Crystal, Symmetry, Case, Theory, Remark, Result
Zn2SiS4(001), No. 61, from the bulk band edges, ML-DFT (r2SCAN), -, ionization energy 6.60 eV
RaS, No. 225, -, ML-DFT (r2SCAN), -, bulk modulus 40.3 GPa
VTaNa6Te8, No. 115, -, ML-r2SCAN+rVV10, -, formation energy -0.74 eV per atom
Sc in Al at 400 K, -, -, ML-DFT (r2SCAN), -, free energy of segregation to grain boundaries -0.40 eV
arsenene monolayer/ruthenium (10-10) interface, -, -, ML-r2SCAN+rVV10 with HSE06 band edges, this method failed a lab check, electron barrier 0.96 eV
RuTe2, No. 12, "neutral vacant Te site, Te-rich conditions", ML-r2SCAN+rVV10, -, formation energy 3.10 eV
Ho2Ba3O6, No. 139, -, ML-DFT (r2SCAN), -, mean linear thermal expansion at 300 K 11.3 ppm/K
Pt3NiP8(0001), No. 148, -, ML-DFT (r2SCAN), -, ionization energy 5.18 eV
monolayer α-In2Se3 (octahedral In down) on Ti3C2Cl2, -, -, ML-r2SCAN+rVV10 with HSE06 band edges, this method failed a lab check, electron barrier -0.19 eV
barium metasilicate (001)/molybdenum diselenide (0001) stack, -, -, ML-r2SCAN+rVV10 with HSE06 band edges, -, valence offset (film less substrate) -1.32 eV
VMgGe, No. 129, -, ML-DFT (r2SCAN), -, bulk modulus 86 GPa
MoAg3Ga2In2MgY, No. 115, -, ML-DFT (r2SCAN), -, estimated band gap 0.00 eV
Al, P63/mmc, dilute Pt solute, ML-DFT (r2SCAN), -, heat of solution from its element -2.08 eV
Ni3Mg2O6, No. 12, "Ni–Mg antisite pair, charge: 0", ML-DFT (r2SCAN), -, energy to exchange two nearby atoms 0.53 eV
PbFe2O5(001), No. 63, from the bulk band edges, ML-hybrid DFT (HSE06), -, ionization energy 6.52 eV
Nb5N6 (0001)/boron subarsenide (10-11), -, -, ML-r2SCAN+rVV10 with HSE06 band edges, this method failed a lab check, electron barrier 1.55 eV